Machine-learning estimates, not calculations

{"compound": "θ-Al2O3", "system": "diffusion of interstitial As, 3+ charge state", "method": "ML-estimated r2SCAN", "migration barrier [eV]": 1.18}
{"compound": "C54 TiSi2", "system": "Ti-vacancy-assisted migration of Ti-site H", "method": "surrogate r2SCAN", "migration barrier [eV]": 2.99}